These calculated values have been blurred a little, so none is exact.

In this work, the impurity segregation energy (interface minus bulk Si0.75Ge0.25) for interstitial Cu at the Si0.75Ge0.25/Si(110) interface (1.19×10¹⁴ cm⁻²) (remark: the alloy is an ordered stand-in) at the approximate HSE level is about -0.07 eV.
[approximate r²SCAN] The binding energy (positive = bound) for (C(Si)-O(C))⁺² formed from C(Si)⁰ + O(C)⁺² for a defect pair of antisite C on the Si sublattice and O replacing C in 4H-CSi is 1.68 eV.
Here the n-SBH for a cubic TaN(100) contact on monoclinic HgCdO2(010) (remark: this method failed a lab check: a barrier's change between two metals on one substrate) is given by approximate r2SCAN+rVV10 with HSE06 band edges as about 0.62 eV.
At the approximate HSE level, the metastable (-1/-2) level relative to the valence band maximum for a defect pair of Nb replacing Ti and a Ti-site vacancy in tetragonal O3SrTi (remark: sensitive to the host's soft mode; the perfect host can distort, which the reference lacks; Nb_Ti–v_Ti can rearrange into a lower defect) is about 1.7 eV.
Approximate HSE06 with spin–orbit coupling | AlAs0.125Sb0.875/GaSb on InAs(001) | electron barrier from AlAs0.125Sb0.875 into GaSb | -0.16 eV
For a CsCl-type HoRh(110) contact on γ-Mg2GeO4(110) (remark: this method failed a lab check: a barrier's change between two metals on one substrate; 4f levels left out), the n-SBH expected from approximate r2SCAN+rVV10 with HSE06 band edges is 1.44 eV.
In the approximate r²SCAN description of P hopping between interstitial positions in GeO2 (P42/mnm, rutile, q=+5) (remark: r2SCAN's barrier changed by +0.40 eV from the smaller supercell to the larger, so it may not be converged in the cell's size), the upper-bound migration barrier for 3D percolation is about 2.85 eV.
When migration of the Ta(Mo)–V(Mo) pair in Mo (Im-3m, bcc) is treated with approximate r²SCAN, the activation energy of the diffusion coefficient is about 4.69 eV.
The approximate r²SCAN functional places the (0/-1) level relative to the valence band maximum for a defect pair of substitutional N and a lattice vacancy in Si-I at about 0.42 eV.
The value we adopt for the approximate r2SCAN+rVV10 with HSE06 band edges hole barrier from Bi2Se3 into Zr3GeO8 of R-3m Bi2Se3(0001) on I-42m Zr3GeO8(001) is 2.4 eV.
The approximate HSE result for the (0/-2) level relative to the valence band maximum of a defect pair of C replacing As and an As-site vacancy in zinc blende AsGa (F-43m) is 1.95 eV.
For migration of the Mn(Ru)–V(Ru) pair in Ru (P63/mmc, hcp), we find the approximate r²SCAN solute–vacancy binding energy Eb (Eb > 0 for attraction) to be about 0.04 eV.
According to approximate r2SCAN with hybrid band edges, the electron barrier from GaN into Zr0.8Si0.2O2 for the interface between a-Zr0.8Si0.2O2 and GaN (remark: a learned potential made the glass; this method failed a lab check: barrier for electrons) equals 1.9 eV.
